{"compound": "Zn3Ni2Sn5Ir4", "space_group": "P-3m1, trigonal", "method": "ML-DFT (r2SCAN)", "estimated energy band gap [eV]": 0.00}
{"compound": "BaNi10V6", "space_group": "Pnma", "method": "ML-DFT (r2SCAN)", "G-modulus [GPa]": 53}
{"compound": "double-layer LuOI", "method": "ML-r2SCAN+rVV10", "remark": "this method failed a lab check", "work of separation W_sep [J m-2]": 0.265}
{"compound": "HoRhZn2(001)", "space_group": "Immm, orthorhombic", "method": "ML-DFT (r2SCAN)", "surface energy γ [J m-2]": 1.33}